Surrogate-model predictions

- monoclinic HfO2, Li_Hf-Mg_Hf pair: estimated HSE06 fixed-charge binding energy (q = -1) 1.2 eV
- bixbyite Y2O3, As occupying one O site and one N atom in an interstitial position side by side: ML-estimated HSE06 pair binding energy (As_O(+1) + N_i(+1) → As_O–N_i(+2)) 2.21 eV
- wurtzite GaN, first-neighbour pair formed by Fe at an interstitial site and F substituting for N: surrogate HSE06 binding energy with pair and constituents neutral 0.89 eV
- hexagonal La2O3 (space group P-3m1), As_La-Y_La complex: ML-estimated HSE06 fixed-charge binding energy for As_La(-4) + Y_La(0) → As_La–Y_La(-4) 0.18 eV
- silicon, nearest-neighbour pair of Ru substituting for Si and Ag at a site normally held by Si: surrogate HSE06 binding energy for E_F pinned at mid-gap 1.82 eV
- cubic Sc2O3, nearest-neighbour pair of Sn substituting for Sc and As occupying one Sc site: ML-predicted HSE06 complex binding energy with E_F at mid-gap 0.15 eV
- 3C-SiC (space group F-43m), Ag-on-C substitution adjacent to a single B atom replacing Si: ML-predicted HSE06 complex binding energy, Ag_C(+1) + B_Si(-1) → Ag_C–B_Si(0) 2.59 eV
- zinc-blende SiGe (space group F-43m), Ta on Ge's site next to a vacancy of Ge, an ordered alloy: estimated HSE06 complex binding energy with E_F at mid-gap 0.92 eV